formula; space group; case; theory; remark; donor level (0/+) above E_v [eV]
CdV2O6; C2/m; interstitial H; ML-HSE06; further charges may be stable; 2.11
monoclinic Sr₂P₂S₆; P2₁/c; Bi incorporated on the S sublattice (Bi_S); ML-r²SCAN with HSE06 band edges; further charges may be stable; 1.66
trigonal ScK₃Sb₂; P-3m1; Sc self-interstitial (Scᵢ); ML-r²SCAN with HSE06 band edges; further charges may be stable; 1.20
orthorhombic TiGeO₄; Cmmm; vanadium incorporated on the Ti sublattice; ML-r²SCAN with HSE06 band edges; further charges may be stable; 1.58
tetragonal ScAsO₄ (scandium orthoarsenate); I4₁/amd; Se incorporated on the As sublattice (Se_As); ML-HSE06; further charges may be stable; 4.07
tetragonal TeN₂; I4₁22; N vacancy defect (Vac_N); ML-r²SCAN+rVV10 with HSE06 band edges; further charges may be stable; 1.02
cubic DyKCs₂Cl₆; Fm-3m; Cs on the K site (Cs_K); ML-r²SCAN+rVV10 with HSE06 band edges; "further charges may be stable; 4f levels left out"; 1.29
trigonal Cd₂BaO₃; P-3m1; F incorporated on the O sublattice (F_O); ML-r²SCAN with HSE06 band edges; further charges may be stable; 2.09
hexagonal BaO (baria); P6₃/mmc; La incorporated on the Ba sublattice (La_Ba); ML-r²SCAN with HSE06 band edges; further charges may be stable; 3.77
monoclinic TiCu₂Se₃; C2/m; Mg incorporated on the Cu sublattice (Mg_Cu); ML-r²SCAN with HSE06 band edges; further charges may be stable; 0.68
orthorhombic GaCdON; Pca2₁; F incorporated on the O sublattice (F_O); ML-HSE06; further charges may be stable; 1.62
HgMg3Te4; P-4m2; Sr on Hg's site; ML-r²SCAN+rVV10 with HSE06 band edges; further charges may be stable; 0.04
triclinic YPSe₃S; P-1; Br incorporated on the Se sublattice (Br_Se); ML-r²SCAN+rVV10 with HSE06 band edges; further charges may be stable; 1.23
tetragonal ZnBeSi₂As₄; I-42m; Sm incorporated on the Zn sublattice (Sm_Zn); ML-r²SCAN with HSE06 band edges; "further charges may be stable; 4f levels left out"; 0.93
rhombohedral Ag₃BO₃ (silver(I) orthoborate); R-3c; Cl incorporated on the O sublattice (Cl_O); ML-r²SCAN with HSE06 band edges; further charges may be stable; 1.92
monoclinic CdCu₂GeTe₂S₂; C2; Sb incorporated on the Ge sublattice (Sb_Ge); ML-r²SCAN with HSE06 band edges; further charges may be stable; 0.61
rhombohedral CuAsS₂; R-3; Cu self-interstitial (Cuᵢ); ML-r²SCAN+rVV10 with HSE06 band edges; further charges may be stable; 1.10
orthorhombic HfO₂S₆; Fdd2; O vacancy defect (Vac_O); ML-HSE06; further charges may be stable; 0.50
monoclinic C₅H₈O₅; C2; O vacancy defect (Vac_O); ML-HSE06; further charges may be stable; 1.35
tetragonal InSr₂O₃I; P4/nmm; O self-interstitial (Oᵢ); ML-HSE06; further charges may be stable; 0.30
rhombohedral U₃CaNa₄N₈; R-3m; Zr incorporated on the Ca sublattice (Zr_Ca); ML-r²SCAN with HSE06 band edges; further charges may be stable; 2.23
Li6LaAs3; R-3m; Te on As's site; ML-HSE06; further charges may be stable; 0.91
tetragonal FeCd₂AgS₄; I-42m; Ag vacancy defect (Vac_Ag); ML-r²SCAN with HSE06 band edges; further charges may be stable; 0.16
chalcopyrite magnesium germanium diarsenide; -; As vacancy defect (Vac_As); ML-DD-RSH-CAM; further charges may be stable; 0.48